GaAs0.5Sb0.5/In0.75Ga0.25As0.375P0.625 on InAs(001)
functional: ML-HSE06 + SOC
remark: this method failed a lab check
ΔEv (GaAs0.5Sb0.5 relative to In0.75Ga0.25As0.375P0.625): 0.49 eV

In0.3125Al0.6875As0.4375Sb0.5625/AlAs0.5Sb0.5 on InAs(001)
functional: ML-HSE06 + SOC
remark: this method failed a lab check
ΔEv (In0.3125Al0.6875As0.4375Sb0.5625 relative to AlAs0.5Sb0.5): 0.12 eV

Zn0.5Cd0.375Mg0.125S/MgS on GaAs(001)
functional: ML-HSE06 + SOC
remark: this method failed a lab check
ΔEv (Zn0.5Cd0.375Mg0.125S relative to MgS): 0.91 eV

Zn0.9375Cd0.0625S0.375Te0.625/InAs heterojunction on In0.25Al0.75As(001)
functional: ML-HSE06 + SOC
remark: this method failed a lab check
ΔEv (Zn0.9375Cd0.0625S0.375Te0.625 relative to InAs): -0.43 eV

In0.75Al0.25As0.125Sb0.875/Cd0.625Mg0.375Se0.0625Te0.9375 heterojunction on CdTe(001)
functional: ML-HSE06 + SOC
remark: this method failed a lab check
ΔEv (In0.75Al0.25As0.125Sb0.875 relative to Cd0.625Mg0.375Se0.0625Te0.9375): 0.87 eV

In0.5Ga0.5As/InAs0.5625P0.4375 on GaSb(001)
functional: ML-HSE06 + SOC
remark: this method failed a lab check
ΔEv (In0.5Ga0.5As relative to InAs0.5625P0.4375): 0.26 eV

Al0.1875Ga0.8125As/Zn0.375Cd0.25Mg0.375Se on GaSb(001)
functional: ML-HSE06 + SOC
remark: this method failed a lab check
ΔEv (Al0.1875Ga0.8125As relative to Zn0.375Cd0.25Mg0.375Se): 1.19 eV

In0.9375Ga0.0625As0.0625P0.9375/In0.5Al0.4375Ga0.0625As0.875Sb0.125 heterojunction on InP(001)
functional: ML-HSE06 + SOC
remark: this method failed a lab check
ΔEv (In0.9375Ga0.0625As0.0625P0.9375 relative to In0.5Al0.4375Ga0.0625As0.875Sb0.125): -0.37 eV

GaSb/In0.875Al0.125As0.875Sb0.125 heterojunction on InAs(001)
functional: ML-HSE06 + SOC
remark: this method failed a lab check
ΔEv (GaSb relative to In0.875Al0.125As0.875Sb0.125): 0.52 eV

Ga0.0625In0.9375As/ZnTe0.1875Se0.8125 heterojunction on In0.0625Al0.9375As(001)
functional: ML-HSE06 + SOC
remark: this method failed a lab check
ΔEv (In0.9375Ga0.0625As relative to ZnSe0.8125Te0.1875): 0.85 eV

GaSb0.8125As0.1875/In0.5625Al0.4375As0.5P0.1875Sb0.3125 heterojunction on GaSb(110)
functional: ML-HSE06 + SOC
remark: this method failed a lab check
ΔEv (GaAs0.1875Sb0.8125 relative to In0.5625Al0.4375As0.5P0.1875Sb0.3125): 0.50 eV

AlSb/Cd0.8125Hg0.1875Se heterojunction on InP(001)
functional: ML-HSE06 + SOC
remark: this method failed a lab check
ΔEv (AlSb relative to Hg0.1875Cd0.8125Se): 1.10 eV

Ga0.375In0.625P/In0.125Al0.8125Ga0.0625As0.8125P0.1875 heterojunction on GaAs(001)
functional: ML-HSE06 + SOC
remark: this method failed a lab check
ΔEv (In0.625Ga0.375P relative to In0.125Al0.8125Ga0.0625As0.8125P0.1875): 0.06 eV

MgTe0.75Se0.25/In0.5625Al0.3125Ga0.125P heterojunction on GaAs(001)
functional: ML-HSE06 + SOC
remark: this method failed a lab check
ΔEv (MgSe0.25Te0.75 relative to In0.5625Al0.3125Ga0.125P): 0.20 eV

Al0.875In0.125As/InP0.8125As0.1875 heterojunction on GaAs(001)
functional: ML-HSE06 + SOC
remark: this method failed a lab check
ΔEv (In0.125Al0.875As relative to InAs0.1875P0.8125): -0.25 eV

ZnSe/Hg0.0625Zn0.9375Se0.9375Te0.0625 heterojunction on ZnSe(110)
functional: ML-HSE06 + SOC
remark: this method failed a lab check
ΔEv (ZnSe relative to Hg0.0625Zn0.9375Se0.9375Te0.0625): -0.25 eV

Ga0.375Al0.625Sb/InP0.1875As0.8125 heterojunction on Al0.0625Ga0.9375Sb(001)
functional: ML-HSE06 + SOC
remark: this method failed a lab check
ΔEv (Al0.625Ga0.375Sb relative to InAs0.8125P0.1875): 0.37 eV

Si0.78125Ge0.125Sn0.09375/Ge0.25Si0.75 heterojunction on Si(001)
functional: ML-HSE06 + SOC
remark: this method failed a lab check
ΔEv (Si0.78125Ge0.125Sn0.09375 relative to Si0.75Ge0.25): 0.25 eV

Mg0.4375Hg0.5625Se/ZnTe heterojunction on CdTe(001)
functional: ML-HSE06 + SOC
remark: this method failed a lab check
ΔEv (Hg0.5625Mg0.4375Se relative to ZnTe): -0.54 eV

In0.1875Al0.6875Ga0.125P/ZnS heterojunction on GaAs(001)
functional: ML-HSE06 + SOC
remark: this method failed a lab check
ΔEv (In0.1875Al0.6875Ga0.125P relative to ZnS): 0.63 eV

InAs/In0.0625Al0.9375As0.8125Sb0.1875 heterojunction on InP(001)
functional: ML-HSE06 + SOC
remark: this method failed a lab check
ΔEv (InAs relative to In0.0625Al0.9375As0.8125Sb0.1875): 0.33 eV

In0.1875Al0.3125Ga0.5As/Ga0.625Al0.375As heterojunction on GaAs(001)
functional: ML-HSE06 + SOC
remark: this method failed a lab check
ΔEv (In0.1875Al0.3125Ga0.5As relative to Al0.375Ga0.625As): 0.12 eV

GaP/InP0.875As0.125 heterojunction on InP(001)
functional: ML-HSE06 + SOC
remark: this method failed a lab check
ΔEv (GaP relative to InAs0.125P0.875): 0.31 eV

In0.1875Ga0.8125As0.625Sb0.375/In0.25Al0.6875Ga0.0625As0.9375P0.0625 heterojunction on AlAs0.375P0.625(001)
functional: ML-HSE06 + SOC
remark: this method failed a lab check
ΔEv (In0.1875Ga0.8125As0.625Sb0.375 relative to In0.25Al0.6875Ga0.0625As0.9375P0.0625): 0.98 eV

GaSb/InSb0.125As0.875 heterojunction on In0.375Al0.625As(001)
functional: ML-HSE06 + SOC
remark: this method failed a lab check
ΔEv (GaSb relative to InAs0.875Sb0.125): 0.53 eV

In0.1875Al0.6875Ga0.125N/In0.0625Al0.0625Ga0.875N on Al0.8125Ga0.1875N(0001)
functional: ML-HSE06 + SOC
remark: this method failed a lab check
ΔEv (In0.1875Al0.6875Ga0.125N relative to In0.0625Al0.0625Ga0.875N): -0.33 eV

Ge0.1875Si0.8125/GaAs heterojunction on Si0.75Ge0.25(001)
functional: ML-HSE06 + SOC
remark: this method failed a lab check
ΔEv (Si0.8125Ge0.1875 relative to GaAs): -0.29 eV

Cd0.875Zn0.125S/InSb heterojunction on CdTe(001)
functional: ML-HSE06 + SOC
remark: this method failed a lab check
ΔEv (Zn0.125Cd0.875S relative to InSb): -1.41 eV

In0.375Al0.0625Ga0.5625As/ZnTe0.125Se0.875 heterojunction on InP(001)
functional: ML-HSE06 + SOC
remark: this method failed a lab check
ΔEv (In0.375Al0.0625Ga0.5625As relative to ZnSe0.875Te0.125): 0.58 eV

AlP0.1875As0.8125/Ge heterojunction on In0.375Al0.625As(001)
functional: ML-HSE06 + SOC
remark: this method failed a lab check
ΔEv (AlAs0.8125P0.1875 relative to Ge): -1.19 eV

In0.0625Ga0.9375As0.9375P0.0625/In0.375Al0.5Ga0.125P heterojunction on GaAs(001)
functional: ML-HSE06 + SOC
remark: this method failed a lab check
ΔEv (In0.0625Ga0.9375As0.9375P0.0625 relative to In0.375Al0.5Ga0.125P): 0.73 eV

InAs0.5625P0.4375/CdS on InAs(001)
functional: ML-HSE06 + SOC
remark: this method failed a lab check
ΔEv (InAs0.5625P0.4375 relative to CdS): 1.01 eV